ordered AlSb₀.₇₅As₀.₂₅ [P-43m, no. 215], magnesium atom occupying an aluminum lattice site (MgAl)
functional: ML-HSE06 hybrid DFT
remark: further charges may be stable
transition level above valence band (0/-1): 0.1 eV

I4/mmm Bi2O2Se(101) on C2/m HgCdO2(010)
functional: ML-r2SCAN+rVV10 with HSE06 band edges
valence offset (film less substrate): 1.1 eV

Ag5Hg4As8Cl5 [C2/m], (001) surface, from the bulk band edges
functional: ML-HSE06 hybrid DFT
ionization energy: 6.4 eV

Al0.6875Ga0.3125As0.5P0.5/In0.25Al0.75P on In0.5625Ga0.4375P(001)
functional: ML-HSE06+SOC
remark: this method failed a lab check
hole barrier from the first layer into the second: 0.3 eV

CuAu₃Hf₂Al₂Te₈ [P2, no. 3]
functional: ML-HSE06 hybrid DFT
predicted band gap: 1.2 eV

ZrB₁₂ (110)/hexagonal GaN (11-20) stack
functional: ML-r2SCAN+rVV10 with HSE06 band edges
remark: this method failed a lab check
electron barrier: 0.8 eV

FeKO₂ [Cmcm, no. 63], V_Fe migration, ion charge: 2, path: the easiest
functional: ML-HSE06 on a learned potential's paths
migration barrier: 1.3 eV

amorphous Nb/Si-doped TiO₂ (11 cation % Nb and 10 cation % Si)
functional: ML-r2SCAN+rVV10
remark: a learned potential made the glass
formation energy: -3.2 eV/atom

KYMg₂S₄ [P-3m1, no. 164]
functional: ML-r2SCAN+rVV10
shear modulus: 29 GPa

amorphous Si57K30P9Li4 oxide
functional: ML-r2SCAN+rVV10
remark: a learned potential made the glass
density: 2.3 g/cm³

Ni₃S₂ [C2/c, no. 15], Ni–S antisite pair, charge: 0
functional: ML-r2SCAN meta-GGA
energy to exchange two nearby atoms: 3.9 eV

Sb [R-3m], dilute Ir solute
functional: ML-r2SCAN+rVV10
heat of solution from its element: 0.8 eV